Machine-learning estimates, not calculations

Compound, Functional, Remark, Work of separation [J/m²]
Ibam SiS2(010) on Pm-3m CsCl(100), ML-estimated r2SCAN+rVV10, -, 0.3
fcc Ni(100) grown on orthorhombic Pd3Te2(110), ML-estimated r2SCAN+rVV10, -, 3
hexagonal Si3N4(10-10) grown on rhombohedral RbLaS2(0001), ML-estimated r2SCAN+rVV10, -, 0.7
Cmcm Pd3S(001) on P63mc CdSe(11-20), ML-estimated r2SCAN+rVV10, this method failed a lab check: work of separation, 1.2
hexagonal Tc(0001) grown on tetragonal MgF2(101), ML-estimated r2SCAN+rVV10, this method failed a lab check: work of separation, 0.9
cubic SiGe(110) grown on cubic OsSi(110), ML-estimated r2SCAN+rVV10, -, 2.9
tetragonal PdHg(101) grown on hexagonal TaS2(0001), ML-estimated r2SCAN+rVV10, -, 0.9
cubic ZrRu(100) grown on hexagonal Mn5Ge3(10-10), ML-estimated r2SCAN+rVV10, -, 3.8